intermetallic LiBa4Ag3 (Pmm2, #25)
functional: ML-r2SCAN+rVV10
ħω_p (intraband, unscreened): 2.81 eV

HfCdSiO5 (I-4m2, #119)
functional: ML-r2SCAN shifted to the HSE06 gap
estimated onset energy in excess of the band gap E_g: 0.715 eV

Pt8Ga6In8Nb3Sc9 (P21/m, #11)
functional: ML-DFT-r2SCAN
Debye temperature T_D: 308 K

Ca2InSbTe6 (Pc)
functional: ML-r2SCAN shifted to the HSE06 gap
V-number: 5.97

LaCu4Si2 (Cmmm)
functional: ML-DFT-r2SCAN
reflectivity at 633 nm: 49.7 %

Sc3TiFe2 (C2/m)
functional: ML-DFT-r2SCAN
volume magnetization μ_0M: 0.118 T

potassium calcium magnesium antimonide (K2CaMgSb2) (P-4m2, #115)
functional: ML-r2SCAN+SOC
r2SCAN band gap with spin-orbit coupling: 1.64 eV

MoNi14Cu (P4/mmm)
functional: ML-DFT-r2SCAN
average volume per atom: 10.9 Å^3/atom